Surrogate-model predictions for materials that may not exist.

- film of a-ScO1.09N0.27 on InGaAs2: ML-r²SCAN with hybrid band edges (remark: a learned potential made the glass; this method failed a lab check) electron injection barrier 2.35 eV
- a-Ge20In8S41Se31: ML-r²SCAN+rVV10 (remark: a learned potential made the glass) mass density 3.58 g/cm^3
- (30-2)-oriented In2CoTe4 surface (Cm, monoclinic): ML-r2SCAN meta-GGA IP 5.12 eV
- cubic BeS (110) on an orthorhombic PtSi (011) substrate: ML-r²SCAN+rVV10 (remark: this method failed a lab check) work of separation W_sep 0.77 J m-2
- tetragonal MgH2 (101) deposited on hexagonal WSe2 (0001): ML-r²SCAN+rVV10 with HSE06 band edges valence band lineup (MgH2 measured from WSe2) -1.50 eV
- SnSc2Se5 (P2/c, monoclinic): ML-r²SCAN and r²SCAN+rVV10 ε_∞ 9.8
- (191)-oriented Ga13Mo5 surface (Cmmm, orthorhombic): ML-RPBE OH adsorption energy using the revised PBE functional of Hammer, Hansen and Nørskov -0.31 eV
- ReNp3NaK9O18 (P-1, triclinic), Va_Re center, Δμ at the growth limit of lowest defect ΔH_f: ML-r²SCAN with HSE06 band edges (remark: further charges may be stable) formation energy (E_F = E_g/2) 5.46 eV
- Ru in Au at 900 K: ML-r2SCAN meta-GGA ΔG_seg (bulk → GB) -0.11 eV
- interface between Ni3Sn4 and Si (001): ML-r2SCAN meta-GGA interfacial energy γ 0.73 J m-2
- RhAg5S4 (Cmc2_1, orthorhombic): ML-r2SCAN meta-GGA static dielectric constant ε_0 17.3
- SnSiF8 (Cm, monoclinic): ML-r²SCAN+rVV10 estimated energy gap 4.86 eV